Rough figures, taken from calculations and perturbed at random.

Density functional theory with approximate DFT (r2SCAN) puts the complex binding energy for Si_C^0 + H_i^+ -> (Si_C–H_i)^+ (positive means attraction) for Si_C–H_i in C (Fd-3m) at 0.58 eV.
If approximate DFT (r2SCAN) is used for Mg_Al, Mg_Ga or Mg_In at the In0.5Al0.5P/In0.5Ga0.5P(001) interface (0.78 × 10¹⁴ atoms per square centimeter), the resulting segregation energy from bulk In0.5Al0.5P is -0.12 eV.
This section concerns F_O–N_O in rhombohedral perovskite AlLaO3, whose complex binding energy for neutral defects (positive means attraction) in approximate hybrid DFT (HSE06) is about 4.0 eV.
With exchange and correlation described by approximate hybrid DFT (HSE06), the complex binding energy for neutral defects (positive means attraction) for S_N–Va_N in GaN is about 1.04 eV.
Method: approximate DFT (r2SCAN); property: free energy change per solute atom on segregation from the bulk to grain boundaries; structure: Te in Ir at 450 K; value: -1.53 eV.
Here the migration barrier in all three dimensions for diffusion of the Ga_Zn-Va_Zn complex in SeZn (q=-1) is given by approximate DFT (r2SCAN) as 2.01 eV.
When N_O–Si_Hf in monoclinic HfO2 (P2_1/c) (remark: N_O–Si_Hf(+5) can rearrange into a lower defect; N_O–Si_Hf(+4) has rearranged away from the named sites) is treated with approximate hybrid DFT (HSE06), the (4+/5+) thermodynamic transition level below the conduction band edge is 5.3 eV.
Here the hole barrier from HfNBr into MgBr2 for the MgBr2/HfNBr vdW heterojunction (remark: this method failed a lab check: barrier for holes) is given by approximate r²SCAN+rVV10 with HSE06 band edges as about 1.3 eV.
For the complex binding energy for neutral defects (positive means attraction) of Ga_As–O_As in AsGa, approximate hybrid DFT (HSE06) yields 1.19 eV.
The approximate DFT (r2SCAN) result for the E_seg,min of O in Pt at 700 K is about -0.93 eV.
Using approximate DFT (r2SCAN), we find that the lowest energy found relative to the nearest-neighbour configuration for defects 4.34 Å apart in charge state +3 for Si on Al's site next to a vacancy of O in rhombohedral LaAlO3 (R-3c) is about 0.51 eV.
For the hole barrier from MgTe into BN for the MgTe(11-20)/cubic BN(110) heterointerface, the approximate r²SCAN+rVV10 with HSE06 band edges value is 2.31 eV.
Here the energy with respect to the principal interfacial site when replacing Ga in the eighth atomic plane of GaAs for Al in place of Ga or In at the interface of In0.5Ga0.5P on GaAs(001) (1.56×10¹⁴ per cm²) is given by approximate DFT (r2SCAN) as about 0.05 eV.
